ML estimates for possibly hypothetical materials

With ML-r²SCAN, we obtain for a neutral missing U atom in KS3U (Pnma) (in the uranium-rich limit) a formation enthalpy of 7.32 eV.

Calculations on SrZnIn3BiPt14 (P4/mmm) with ML-r²SCAN yield an ω_p of 2.93 eV.

Calculations on the KSb0.25Nb0.75O3/CaZrO3 heterojunction, strained to LaAlO3 (001) with an ML model of a dielectric-dependent hybrid+SOC (remark: this method failed a lab check) yield an E_v(KNb0.75Sb0.25O3) - E_v(CaZrO3) of -0.04 eV.

With ML-HSE06, we obtain for NiTeO4 (P2/c) an estimated band-gap energy of 2.79 eV.